Learned estimates of DFT results (not simulated directly)

Calculations on C$_{13}$Li$_{7}$ClN$_{2}$O$_{2}$ (space group P$\bar{1}$, triclinic) with ML-r²SCAN+rVV10 shifted to the HSE06 gap yield a direct absorption coefficient at 589 nm of 0.5 per μm. With ML-r²SCAN+rVV10 shifted to the HSE06 gap, we obtain for Cs2PdI2Br4 (space group I4/mmm) a direct absorption coefficient at 589 nm of 41.2 per μm. Calculations on Zn$_{3}$InBP$_{3}$N$_{9}$ (space group P6$_{3}$/m, hexagonal) with ML-r²SCAN shifted to the HSE06 gap yield a direct absorption coefficient at 589 nm of 0.0 per μm. With ML-r²SCAN shifted to the HSE06 gap + SOC, we obtain for C$_{12}$H$_{15}$Br$_{3}$ (space group Pmmn, orthorhombic) a direct absorption coefficient at 589 nm of 0.0 per μm. Calculations on ordered KTaAs$_{2}$Se$_{1.5}$S$_{6.5}$ (space group P$\bar{1}$, triclinic) with ML-r²SCAN+rVV10 shifted to the HSE06 gap yield a direct absorption coefficient at 589 nm of 0.1 per μm. Calculations on Ba$_{3}$TeO$_{4}$I$_{2}$ (space group Amm2, orthorhombic) with ML-r²SCAN shifted to the HSE06 gap yield a direct absorption coefficient at 589 nm of 0.0 per μm. With ML-r²SCAN shifted to the HSE06 gap + SOC, we obtain for LaSnF$_{5}$ (space group C2/c, monoclinic) a direct absorption coefficient at 589 nm of 0.0 per μm. With ML-r²SCAN+rVV10 shifted to the HSE06 gap, we obtain for K$_{6}$Li$_{4}$Po$_{3}$H$_{10}$Se$_{2}$ (space group C2, monoclinic) a direct absorption coefficient at 589 nm of 0.0 per μm.